1. CsDyPbTe₃ (P2), at a temperature of 300 K: ML-r2SCAN+rVV10 isotopically pure lattice thermal conductivity 0.78 W/(m K)